Q: What does ML-DFT-r2SCAN give for Mn11Ni18As6Pb2W21 (space group P-4m2)?
A: The permittivity at 633 nm (ε2) is 28.

Task: estimate the ML-r²SCAN+rVV10 result for SiBaOxNy glass (Si:Ba = 52:48, O:N = 53:47) (remark: a learned potential made the glass).
Answer: mean bond length 2.40 Å